A fitted model's guesses (not simulated directly).

Calculations on VPCN (No. 1) (for T = 300 K) with ML-r²SCAN yield a kL (no isotope scattering) of 26 W/m·K.
Calculations on Y7ScSb4O18 (No. 15) with ML-r²SCAN+rVV10 yield a hole effective mass of 2.9 m_e.
With ML-r²SCAN+U and HSE06, we obtain for Co4H6S3BrClO3 (No. 51) an electronic part of the relative permittivity (εel) of 3.8.
Calculations on FeSc3O6 (R3) with ML-r²SCAN+U yield an electron effective mass m* of 25 m_e.
With ML-r²SCAN+rVV10 with HSE06 band edges, we obtain for the Cu3Au(111)–Sr-terminated orthorhombic perovskite-structured SrHfO3(101) interface an n-type Schottky barrier of 2.8 eV.
With ML-r²SCAN, we obtain for Ba2NCl (No. 166) (for T = 300 K) a kL (no isotope scattering) of 1.8 W/m·K.
Calculations on an orthorhombic Sr2Ta2O7(010)/hexagonal BN(0001) junction with ML-r²SCAN+rVV10 with HSE06 band edges yield a VBM of Sr2Ta2O7 relative to BN of -0.8 eV.
Calculations on CaInP12ON21 (No. 11) with ML-HSE yield an electronic part of the relative permittivity (εel) of 4.1.